Rough figures, taken from calculations and perturbed at random.

Here the charge-state transition level (+/0) referenced to the VBM for Ca on Al's site next to Hf on Al's site in alpha-Al2O3 (R-3c) is given by approximate HSE06 as 0.49 eV.
The approximate HSE06 number for the barrier to migration along, but not necessarily only along, [1 1 0] of migration of the Cl_O–V_O pair in rhombohedral LaAlO3 (1+ charge state) (remark: The final single points moved r2SCAN's barrier by +0.20 eV, so it depends on the k-points, or on which electronic state a run finds) is 3.59 eV.
Going by approximate r2SCAN+rVV10, the unrelaxed W_sep for monolayer SnSe/PdTe2 should be about 1.19 J m-2.
For the metastable charge-state transition level (0/-) referenced to the VBM for Ga on Zn's site next to a vacancy of Zn in InGaZnO4 (P2/m, an ordered alloy), the approximate HSE06 value is 0.73 eV.
The short answer is that the approximate r2SCAN+rVV10 interface separation energy for a film of ZrSi2-type HfGe2(010) on cubic BN(110) (remark: this method failed a lab check: work of separation) is 2.75 J m-2.
We consider a substitutional Zr impurity at the Si site (Zr_Si) in α-quartz SiO2, for which the approximate r2SCAN charge-state transition level (0/-) referenced to the VBM is about 7.16 eV.
